Estimated by a model fitted to DFT

* orthorhombic hafnium disilicide (001) with an orthorhombic dinickel silicide (100) overlayer: surrogate r²SCAN+rVV10 work of separation W_sep 4.05 J/m²
* cobalt aluminide (110)/wolframite-type zinc tungstate (010) interface: surrogate r²SCAN+rVV10 (remark: this method failed a lab check: a work of adhesion's change between two substrates) work of separation W_sep 1.25 J/m²
* cubic FeCo (110) with a hexagonal vanadium phosphide (101̄0) overlayer: surrogate r²SCAN+rVV10 work of separation W_sep 3.44 J/m²
* orthorhombic Sr₃Sn₂O₇ (100) with a cubic titanium nickel tin (100) overlayer: surrogate r²SCAN+rVV10 work of separation W_sep 1.41 J/m²
* orthorhombic strontium zinc oxide (001) with a cubic TiTc (100) overlayer: surrogate r²SCAN+rVV10 (remark: this method failed a lab check: work of separation) work of separation W_sep 2.01 J/m²
* cubic barium stannate (100) with a cubic neodymium monoselenide (100) overlayer: surrogate r²SCAN+rVV10 (remark: this method failed a lab check: work of separation) work of separation W_sep 2.82 J/m²
* magnesium (0001)/orthorhombic perovskite-type strontium stannate (001) interface: surrogate r²SCAN+rVV10 (remark: this method failed a lab check: a work of adhesion's change between two substrates) work of separation W_sep 2.71 J/m²
* orthorhombic tungsten ditelluride (001) with a hexagonal samarium (0001) overlayer: surrogate r²SCAN+rVV10 work of separation W_sep 1.75 J/m²
* cubic germanium (111) with a rhombohedral boron subarsenide (0001) overlayer: surrogate r²SCAN+rVV10 work of separation W_sep 2.49 J/m²
* cubic cesium lead fluoride (110) with a cubic Co₂FeAl (110) overlayer: surrogate r²SCAN+rVV10 (remark: this method failed a lab check: work of separation) work of separation W_sep 0.76 J/m²
* tetragonal dihafnium silicide (001) with an orthorhombic LaRh (010) overlayer: surrogate r²SCAN+rVV10 work of separation W_sep 2.9 J/m²
* hexagonal Nb₅N₆ (101̄2) with a cubic LiTl (100) overlayer: surrogate r²SCAN+rVV10 work of separation W_sep 2.03 J/m²
* cubic calcium (100) with a hexagonal osmium (101̄0) overlayer: surrogate r²SCAN+rVV10 work of separation W_sep 2.79 J/m²
* Fm-3m Co2MnSn(100) on P63/mmc PdTe(0001): surrogate r²SCAN+rVV10 work of separation W_sep 3.06 J/m²
* rhodium (001)/scheelite-type YLF (112) interface: surrogate r²SCAN+rVV10 (remark: this method failed a lab check: a work of adhesion's change between two substrates) work of separation W_sep 0.62 J/m²
* hexagonal ZrNi₃ (0001) with a cubic praseodymium hexaboride (111) overlayer: surrogate r²SCAN+rVV10 work of separation W_sep 2.92 J/m²
* 4H silicon carbide (112̄0) with a tetragonal dihafnium silicide (101) overlayer: surrogate r²SCAN+rVV10 (remark: this method failed a lab check: work of separation) work of separation W_sep 3.32 J/m²
* Pnma NiGe(001) on Cmcm Pd3Te2(010): surrogate r²SCAN+rVV10 work of separation W_sep 2.01 J/m²
* tetragonal hafnium oxide (101) with an orthorhombic BaPdS₂ (110) overlayer: surrogate r²SCAN+rVV10 work of separation W_sep 0.62 J/m²
* monoclinic Ba₂ZnO₃ (001) with an orthorhombic Li₂PdO₂ (001) overlayer: surrogate r²SCAN+rVV10 work of separation W_sep 0.8 J/m²
* monoclinic bismuth dioxide (100) with a tetragonal Hf₅Te₄ (110) overlayer: surrogate r²SCAN+rVV10 (remark: this method failed a lab check: work of separation) work of separation W_sep 1.5 J/m²
* monoclinic copper germanium selenide (010) with a tetragonal zinc silicon arsenide (110) overlayer: surrogate r²SCAN+rVV10 work of separation W_sep 1.5 J/m²
* I4/mcm CuAl2(211) on Pm-3m VIr3(100): surrogate r²SCAN+rVV10 work of separation W_sep 5.17 J/m²
* tetragonal NbRu (101) with a cubic NdCd (100) overlayer: surrogate r²SCAN+rVV10 work of separation W_sep 3.04 J/m²
* monoclinic gallium(III) selenide (010) with a cubic HfRu (111) overlayer: surrogate r²SCAN+rVV10 (remark: this method failed a lab check: work of separation) work of separation W_sep 2.57 J/m²
* tetragonal tin dioxide (100) with a cubic aluminum phosphide (110) overlayer: surrogate r²SCAN+rVV10 work of separation W_sep 1.64 J/m²
* hexagonal niobium gallium carbide (0001) with a cubic LaCd (110) overlayer: surrogate r²SCAN+rVV10 work of separation W_sep 2.93 J/m²
* rhombohedral RbYS₂ (101̄4) with a rhombohedral bismuth (0001) overlayer: surrogate r²SCAN+rVV10 (remark: this method failed a lab check: work of separation) work of separation W_sep 0.32 J/m²
* tetragonal strontium orthotitanate (001) with a hexagonal Pt₂Si₃ (0001) overlayer: surrogate r²SCAN+rVV10 (remark: this method failed a lab check: work of separation) work of separation W_sep 1.53 J/m²
* P63/mmc TaS2(0001) on R-3m NaHoS2(0001): surrogate r²SCAN+rVV10 (remark: this method failed a lab check: work of separation) work of separation W_sep 0.38 J/m²
* monoclinic copper germanium sulfide (010) with a cubic bismuth ruthenate (110) overlayer: surrogate r²SCAN+rVV10 (remark: this method failed a lab check: work of separation) work of separation W_sep 1.48 J/m²
* zinc (0001)/lithium niobate-type lithium tantalate (112̄0) interface: surrogate r²SCAN+rVV10 (remark: this method failed a lab check: a work of adhesion's change between two substrates) work of separation W_sep 0.57 J/m²